Machine-learning estimates for materials that may not exist (not first-principles results).

We ran ML-DFT (r2SCAN) on HfZr2Cu3Zn3 in C2/m and found that its optical dielectric constant (real part, 633 nm) is -2.
We ran ML-DFT (r2SCAN) on Au3Ir2Cu in P4/mmm, No. 123 and found that its optical dielectric constant (real part, 633 nm) is -15.
When Ti5Sn4 in I4/m is calculated with ML-DFT (r2SCAN), the optical dielectric constant (real part, 633 nm) is 4.
We ran ML-DFT (r2SCAN) on Y3Cu in Pnma and found that its optical dielectric constant (real part, 633 nm) is -4.
When SrPtZn2 in R-3m, No. 166 is calculated with ML-DFT (r2SCAN), the optical dielectric constant (real part, 633 nm) is -8.
We ran ML-DFT (r2SCAN) on Sr3La3Au4 in Amm2, No. 38 and found that its optical dielectric constant (real part, 633 nm) is -9.
We ran ML-DFT (r2SCAN) on Ba3ZrZn3Pd5 in R32, No. 155 and found that its optical dielectric constant (real part, 633 nm) is -1.
We ran ML-r2SCAN+rVV10 on Zn4Sn7Pt in I4/mmm and found that its optical dielectric constant (real part, 633 nm) is -28.
When Th14Mg7Ag5B17 in Cmmm is calculated with ML-DFT (r2SCAN), the optical dielectric constant (real part, 633 nm) is -4.
We ran ML-DFT (r2SCAN) on Ca6PdSi2 in P-62m, No. 189 and found that its optical dielectric constant (real part, 633 nm) is 0.
When TiPd6Ge in P4/mmm, No. 123 is calculated with ML-DFT (r2SCAN), the optical dielectric constant (real part, 633 nm) is 2.
When Ir3Rh2Pd in P4/mmm, No. 123 is calculated with ML-DFT (r2SCAN), the optical dielectric constant (real part, 633 nm) is -32.
We ran ML-DFT (r2SCAN) on AuZr2O4 in Fd-3m, No. 227 and found that its optical dielectric constant (real part, 633 nm) is 4.
We ran ML-DFT (r2SCAN) on CaZn2AlGe in Imm2, No. 44 and found that its optical dielectric constant (real part, 633 nm) is 11.
When La4Y3Hf3Sn2Bi12 in Fdd2, No. 43 is calculated with ML-r2SCAN+rVV10, the optical dielectric constant (real part, 633 nm) is 6.
We ran ML-DFT (r2SCAN) on Mg4In3Zn in I4/mmm and found that its optical dielectric constant (real part, 633 nm) is -27.
When Tm5Pd4P4 in I4/m, No. 87 is calculated with ML-DFT (r2SCAN), the optical dielectric constant (real part, 633 nm) is 6.
We ran ML-DFT (r2SCAN) on ZrAu5 in Cmmm, No. 65 and found that its optical dielectric constant (real part, 633 nm) is -1.
When BaSr3Mg4Zn4 in Fmmm, No. 69 is calculated with ML-DFT (r2SCAN), the optical dielectric constant (real part, 633 nm) is -12.
We ran ML-DFT (r2SCAN) on Sc2Rh5Si in P4/m and found that its optical dielectric constant (real part, 633 nm) is 7.
We ran ML-r2SCAN+rVV10 on SrSnY2Se4 in P2/m, No. 10 and found that its optical dielectric constant (real part, 633 nm) is 4.
We ran ML-DFT (r2SCAN) on Ti2V2W3Zn in P4mm, No. 99 and found that its optical dielectric constant (real part, 633 nm) is -1.
When Mg3Zn5P3Pd10 in P-62m is calculated with ML-DFT (r2SCAN), the optical dielectric constant (real part, 633 nm) is -5.
We ran ML-DFT (r2SCAN) on La2HfAg3Sr4 in P-4m2, No. 115 and found that its optical dielectric constant (real part, 633 nm) is -7.